Within ML-DFT (r2SCAN), Y2MgIr2 (P1) is found to have a shear modulus of 35 GPa. Within ML-DFT (r2SCAN), LaRu<sub>3</sub>C (Pm-3m, No. 221) is found to have an energy of formation of -0.1 eV/atom.